Surrogate-model predictions

When a film of rhombohedral Sb2Te3(0001) on rhombohedral B(10-11) is calculated with ML-predicted r²SCAN+rVV10, the work of separation is 1.63 J/m².
We ran ML-predicted r²SCAN+rVV10 on a film of cubic SrTiO3(100) on matlockite-type BaHCl(001) and found that its work of separation is 0.44 J/m².
When a film of CrSi2-type NbGe2(10-11) on tetragonal ZrS(001) is calculated with ML-predicted r²SCAN+rVV10, the work of separation is 1.05 J/m².
We ran ML-predicted r²SCAN+rVV10 on a film of trigonal TiTe2(0001) on rhombohedral NaHoS2(10-11) (remark: this method failed a lab check: work of separation) and found that its work of separation is 0.25 J/m².
When a film of face-centered cubic Pt(110) on tetragonal TaMoN(001) is calculated with ML-predicted r²SCAN+rVV10, the work of separation is 2.8 J/m².
We ran ML-predicted r²SCAN+rVV10 on a film of cubic ZrRu(100) on cubic LaMg(100) and found that its work of separation is 3.61 J/m².
We ran ML-predicted r²SCAN+rVV10 on Pnma Ir3Si4(100) on Cmcm ZrSi2(010) and found that its work of separation is 3.83 J/m².
When a film of C11b TaNi2(112) on tetragonal GeO2(100) is calculated with ML-predicted r²SCAN+rVV10 (remark: this method failed a lab check: work of separation), the work of separation is 2.68 J/m².